Surrogate-model predictions

ML-estimated r²SCAN+rVV10 predicts that Pm3̄m TbZn(100) on Fm3̄m HfN(100) has an ideal work of separation (W_sep) of 2.47 J/m^2.
ML-estimated r²SCAN+rVV10 predicts that Pm3̄m YZn(100) on Pm3̄m ZrRh₃(100) has an ideal work of separation (W_sep) of 4.3 J/m^2.
ML-estimated r²SCAN+rVV10 predicts that Pm3̄m CoGa(110) on R3̄m RbSmSe₂(101̄1) (remark: this method failed a lab check: work of separation) has an ideal work of separation (W_sep) of 0.69 J/m^2.
ML-estimated r²SCAN+rVV10 gives Pm-3m SrHg(111) on C2/m TaSb2(10-1) an ideal work of separation (W_sep) of 1.63 J/m^2.
ML-estimated r²SCAN+rVV10 predicts that Pm3̄m Pd₃Sn(110) on Fd3̄m SrPd₂(100) has an ideal work of separation (W_sep) of 2.57 J/m^2.
ML-estimated r²SCAN+rVV10 predicts that Cmcm TiSi₂(010) on Ama2 Sr₂SnS₄(100) (remark: this method failed a lab check: work of separation) has an ideal work of separation (W_sep) of 1.49 J/m^2.
ML-estimated r²SCAN+rVV10 gives P4/mmm MnPd(001) on Fm3̄m Ag(111) an ideal work of separation (W_sep) of 2.46 J/m^2.
ML-estimated r²SCAN+rVV10 predicts that Pm3̄m PaIr₃(111) on P6̄2m Pt₂Ge(112̄1) has an ideal work of separation (W_sep) of 3.6 J/m^2.
ML-estimated r²SCAN+rVV10 predicts that P6₃/mmc La(0001) on C2/c GdNbO₄(221̄) (remark: this method failed a lab check: work of separation) has an ideal work of separation (W_sep) of 2.03 J/m^2.
ML-estimated r²SCAN+rVV10 gives P63/mmc Ta2AlC(0001) on Pm-3m SmRh(111) an ideal work of separation (W_sep) of 4.11 J/m^2.
ML-estimated r²SCAN+rVV10 predicts that P3̄m1 La₂O₃(0001) on Fm3̄m K₂PtCl₆(111) has an ideal work of separation (W_sep) of 0.77 J/m^2.
ML-estimated r²SCAN+rVV10 gives Fm3̄m Pt(111) on Pm3̄m ErMg(100) an ideal work of separation (W_sep) of 4.98 J/m^2.
ML-estimated r²SCAN+rVV10 predicts that P3̄1m Ta₂N(0001) on R3̄m PtTe(0001) has an ideal work of separation (W_sep) of 2.47 J/m^2.
ML-estimated r²SCAN+rVV10 predicts that P6₃/mmc Ru(0001) on Fm3̄m InTe(100) has an ideal work of separation (W_sep) of 2.18 J/m^2.
ML-estimated r²SCAN+rVV10 gives Fm3̄m Ir₂P(100) on I4̄2m Cu₂CdGeSe₄(001) (remark: this method failed a lab check: work of separation) an ideal work of separation (W_sep) of 2.06 J/m^2.
ML-estimated r²SCAN+rVV10 gives R-3m HgIn(11-20) on Pn-3m SiC2N4(100) (remark: this method failed a lab check: work of separation) an ideal work of separation (W_sep) of 1.15 J/m^2.
ML-estimated r²SCAN+rVV10 gives Pm-3m LaPb3(111) on P-6m2 TaN(10-10) an ideal work of separation (W_sep) of 1.2 J/m^2.
ML-estimated r²SCAN+rVV10 gives Pm3̄m NbRh₃(100) on Cmc2₁ K₂S₃(110) (remark: this method failed a lab check: work of separation) an ideal work of separation (W_sep) of 1.85 J/m^2.
ML-estimated r²SCAN+rVV10 predicts that Pna2₁ ZnGeN₂(010) on Cmc2₁ Bi₂SiO₅(100) has an ideal work of separation (W_sep) of 2.5 J/m^2.
ML-estimated r²SCAN+rVV10 gives Ba(110) on a Sr-ended SrSnO₃(010) (orthorhombic perovskite type) substrate (remark: this method failed a lab check: a work of adhesion's change between two substrates) a separation work of 1.07 J/m^2.
ML-estimated r²SCAN+rVV10 gives Im3̄m Mo(110) on Pnma IrSi(011) an ideal work of separation (W_sep) of 4.2 J/m^2.
ML-estimated r²SCAN+rVV10 gives P42/mnm CrO2(100) on Pm-3m Ni3Si(110) an ideal work of separation (W_sep) of 2.51 J/m^2.
ML-estimated r²SCAN+rVV10 gives P2₁3 PtAl(110) on Pm3̄m ScPd₃(110) an ideal work of separation (W_sep) of 3.67 J/m^2.
ML-estimated r²SCAN+rVV10 predicts that Pm3̄m TaIr₃(111) on P6₃/mmc MnAs(101̄0) has an ideal work of separation (W_sep) of 2.91 J/m^2.
ML-estimated r²SCAN+rVV10 predicts that P42/mnm V8N(100) on P-62m TaN(11-20) has an ideal work of separation (W_sep) of 5.4 J/m^2.
ML-estimated r²SCAN+rVV10 predicts that Im3̄m Mo(100) on I4/mmm MoSi₂(101) has an ideal work of separation (W_sep) of 4.53 J/m^2.
ML-estimated r²SCAN+rVV10 predicts that Pm-3m TiIr3(110) on Pm-3m NdHg(111) has an ideal work of separation (W_sep) of 3.84 J/m^2.
ML-estimated r²SCAN+rVV10 predicts that P4/mbm Mo3B2(110) on Im-3m Li(110) has an ideal work of separation (W_sep) of 2.83 J/m^2.
ML-estimated r²SCAN+rVV10 gives P6₃mc AlN(112̄0) on P6/mmm Li₃N(101̄0) an ideal work of separation (W_sep) of 1.5 J/m^2.
ML-estimated r²SCAN+rVV10 gives Fm3̄m LaH₂(111) on Pnma SnS(100) (remark: this method failed a lab check: work of separation) an ideal work of separation (W_sep) of 0.82 J/m^2.
ML-estimated r²SCAN+rVV10 gives Ga(010) on a TiSi₂(010) (C54 structure) substrate (remark: this method has passed no lab check, and failed one on pairs that react) a separation work of 2.14 J/m^2.
ML-estimated r²SCAN+rVV10 predicts that Pnma Nb₂C(100) on Fm3̄m NaF(100) (remark: this method failed a lab check: work of separation) has an ideal work of separation (W_sep) of 1.05 J/m^2.